Machine-learning estimates, not calculations

With estimated r2SCAN+rVV10, we obtain for the tetragonal Ti4O5(101)/cubic TmAu(100) interface an interface separation energy of 3.1 J m-2.
With estimated r2SCAN+rVV10, we obtain for the hexagonal LiPd(10-10)/tetragonal MnAl(001) interface an interface separation energy of 3.7 J m-2.
With estimated r2SCAN+rVV10, we obtain for the hexagonal Ni3N(10-11)/tetragonal CoSn2(100) interface an interface separation energy of 3.1 J m-2.
Calculations on I4/mmm Pt2Si(100) on Fm-3m VN(100) with estimated r2SCAN+rVV10 yield an interface separation energy of 1.8 J m-2.
Calculations on Fm-3m LaBi(100) on Fd-3m Ge(110) with estimated r2SCAN+rVV10 (remark: this method failed a lab check: work of separation) yield an interface separation energy of 1.2 J m-2.
With estimated r2SCAN+rVV10, we obtain for P21/c MoO2(010) on P42/m La2Pd2O5(110) (remark: this method failed a lab check: work of separation) an interface separation energy of 1.5 J m-2.
With estimated r2SCAN+rVV10, we obtain for the tetragonal TiAl(110)/orthorhombic Rb2P3(111) interface (remark: this method failed a lab check: work of separation) an interface separation energy of 1.4 J m-2.
With estimated r2SCAN+rVV10, we obtain for the tetragonal Mo2N(001)/cubic LiI(111) interface (remark: this method failed a lab check: work of separation) an interface separation energy of 0.6 J m-2.
Calculations on the cubic TaN(100)/tetragonal SrO2(001) interface with estimated r2SCAN+rVV10 (remark: this method failed a lab check: work of separation) yield an interface separation energy of 2.3 J m-2.
Calculations on P6/mmm YCu5(0001) on Fd-3m YNi2(111) with estimated r2SCAN+rVV10 yield an interface separation energy of 3.5 J m-2.
Calculations on the tetragonal CoPt(001)/hexagonal Re(10-11) interface with estimated r2SCAN+rVV10 yield an interface separation energy of 5.8 J m-2.
Calculations on the SiO2(100) (P41212)/monoclinic Ba3P14(010) interface with estimated r2SCAN+rVV10 yield an interface separation energy of 1.6 J m-2.
With estimated r2SCAN+rVV10, we obtain for the hexagonal LiPd(10-11)/hexagonal CdSe(10-10) interface (remark: this method failed a lab check: work of separation) an interface separation energy of 1.4 J m-2.
With estimated r2SCAN+rVV10, we obtain for P63/mmc LaSeF(10-10) on P-4m2 AlInP2(001) [zincblende (100)] an interface separation energy of 0.6 J m-2.
Calculations on Fd-3m LaPt2(110) on Pm-3m YZn(100) with estimated r2SCAN+rVV10 yield an interface separation energy of 3.3 J m-2.
With estimated r2SCAN+rVV10, we obtain for the cubic AuZn(111)/orthorhombic Bi2S3(100) interface (remark: this method failed a lab check: work of separation) an interface separation energy of 0.6 J m-2.
With estimated r2SCAN+rVV10, we obtain for the cubic PtIn2(111)/tetragonal Bi2OS2(001) interface (remark: this method failed a lab check: work of separation) an interface separation energy of 0.5 J m-2.
With estimated r2SCAN+rVV10, we obtain for the tetragonal RuO2(110)/cubic YNiSb(110) interface (remark: this method failed a lab check: work of separation) an interface separation energy of 2.8 J m-2.
Calculations on the cubic BaO(100)/tetragonal ZnSnP2(110) interface with estimated r2SCAN+rVV10 yield an interface separation energy of 0.8 J m-2.
Calculations on the cubic PrH2(111)/tetragonal Ag2BaGeS4(100) interface with estimated r2SCAN+rVV10 (remark: this method failed a lab check: work of separation) yield an interface separation energy of 1.2 J m-2.
Calculations on the hexagonal Ti2AlN(10-10)/cubic Cu(111) interface with estimated r2SCAN+rVV10 yield an interface separation energy of 2.1 J m-2.
With estimated r2SCAN+rVV10, we obtain for the tetragonal BaHfN2(001)/cubic CsF(110) interface an interface separation energy of 0.6 J m-2.
Calculations on the orthorhombic Ru2Si(001)/cubic YbHg(100) interface with estimated r2SCAN+rVV10 yield an interface separation energy of 2.8 J m-2.
With estimated r2SCAN+rVV10, we obtain for the interface between TiAl(101) and Na2O(110) (antifluorite type) (remark: this method failed a lab check: a work of adhesion's change between two substrates) a work of interfacial separation per unit area of 1.4 J m-2.